Neither calculated nor measured, every value below is a machine-learned model's estimate of what the named method would find. Some random noise has been added.

The short answer is that the estimated HSE06 association energy (neutral defects, positive if bound) for sulfur incorporated on the oxygen sublattice neighboring a hafnium vacancy in o-hafnium oxide (Pca2_1, #29) is 4.17 eV.
Estimated HSE06 binding energy Eb (neutral defects, energy released on pairing) for Br on O's site next to interstitial Ni in rhombohedral LaAlO3 (R-3c): -0.2 eV.
The predicted pair binding energy for neutral pair from neutral constituents (> 0 is attractive) for Se on N's site next to interstitial Au in wurtzite AlN (P63mc), using estimated HSE06, is 2.9 eV.
Estimated binding energy E$_b$ (positive means attraction) for neutral defects for Ca incorporated on the Hf sublattice neighboring the Sc interstitial in HZO (Pc, ordered alloy phase) (estimated HSE06): about 6.1 eV.
With estimated HSE06, the binding energy (positive if they attract) (between neutral defects) for a defect pair of a carbon atom occupying an oxygen lattice site and interstitial aluminum in hexagonal La₂O₃ (P-3m1, #164) is 4.5 eV.
The binding energy (positive if they attract) (between neutral defects) for Ba on W's site next to Sb on W's site in 2H-WS2 (P63/mmc), according to estimated HSE06, is 0.88 eV.
